Every entry in this file is a machine-learned estimate of what the listed functional would return, not a calculated or measured result. Some random noise has been added.

If ML-estimated r²SCAN is used for an interstitial Na atom at an interface site in the a-Ta0.7La0.3O2.2/Si(001) stack (remark: an idealized interface; a learned potential made the glass), the resulting segregation energy per dopant atom is -2.99 eV.
With ML-estimated r²SCAN, the interface segregation energy for O at an interstitial site at the interface that Ge(001) forms with a-Ti0.8Zr0.2O2 (remark: an idealized interface; a learned potential made the glass) is about -1.2 eV.
System: the Ta_i defect at the interface that Ge(001) forms with V5Si3 (remark: an idealized interface); functional: ML-estimated r²SCAN; segregation energy (negative when the best interface site is more stable than a site inside the semiconductor): -3.8 eV.
Here the bulk-to-interface segregation energy for a single vanadium interstitial placed at the IrGe (MnP type)-on-Ge(110) interface (remark: an idealized interface) is given by ML-estimated r²SCAN as -3.1 eV.
The ML-estimated r²SCAN result for the segregation energy per dopant atom of substitutional In on the Si site at the interface of SiGe(001) with an overlayer of Ru2Si (Co2Si type) (remark: an idealized interface) is -1.17 eV.
